# Values estimated by a neural network

Calculations on YBa2HO3 [No. 129] with ML-r²SCAN yield a heat of formation of -2.74 eV atom⁻¹.